Output of a DFT surrogate for real and hypothetical materials:

When the (11-22) surface of CaRh2Al9 (space group P6/mmm) is calculated with ML-r2SCAN meta-GGA, the E<sub>ads</sub>(F) from r2SCAN is -2.27 eV. When the (010) face of AuPd<sub>2</sub>Ag<sub>4</sub>Ba<sub>8</sub> (space group Pmm2) is calculated with ML-RPBE, the oxygen adsorption energy calculated with the RPBE functional is -1.50 eV. When the (001) surface of Ti4NbOs (space group C2/m) is calculated with ML-r2SCAN meta-GGA, the r²SCAN adsorption energy of CO is -3.71 eV. When the (312) surface of Al5SiC2 (space group I4/mcm) is calculated with ML-RPBE, the nitrogen adsorption energy calculated with the RPBE functional is -1.07 eV. We ran an ML model of the study of adsorption in HSE06+D4 (starting from r2SCAN's structures) on the (10-12) face of In<sub>2</sub>Ta<sub>2</sub>C (space group P6<sub>3</sub>/mmc) and found that its adsorption energy of oxygen from HSE06 with the D4 dispersion correction is -2.12 eV. When the (001) face of In<sub>2</sub>Cu<sub>5</sub>Ti (space group P4/mmm) is calculated with ML-RPBE, the nitrogen adsorption energy calculated with the RPBE functional is 0.38 eV. When the (110) face of Pd<sub>11</sub>Sb<sub>2</sub>Si<sub>2</sub> (space group Fd-3m) is calculated with ML-RPBE, the hydrogen adsorption energy calculated with the RPBE functional is -0.30 eV. We ran ML-RPBE on the (11-20) face of Pd<sub>2</sub>AsSn<sub>3</sub> (space group P6<sub>3</sub>22) and found that its hydrogen adsorption energy calculated with the RPBE functional is 0.14 eV. When the (010) face of TiZrSb<sub>21</sub>C<sub>5</sub> (space group Ibam) is calculated with an ML model of the study of adsorption in HSE06 (starting from r2SCAN's structures), the CO adsorption energy (HSE06) is -0.21 eV. We ran ML-RPBE on the (0001) face of Al<sub>2</sub>HfSc<sub>2</sub>C<sub>4</sub> (space group R-3m) and found that its oxygen adsorption energy calculated with the RPBE functional is 0.26 eV. We ran an ML model of the study of adsorption in HSE06 (starting from r2SCAN's structures) on the (0001) face of Ga<sub>2</sub>AlSc<sub>3</sub> (space group P6<sub>3</sub>/mmc) and found that its HSE06 adsorption energy of H is -0.80 eV. When the (100) face of ordered Hf<sub>2</sub>Al<sub>1.5</sub>In<sub>5</sub>Ga<sub>1.5</sub>Cu<sub>3</sub> (space group I-4m2) is calculated with an ML model of the study of adsorption in HSE06 (starting from r2SCAN's structures), the HSE06 adsorption energy of F is -1.75 eV.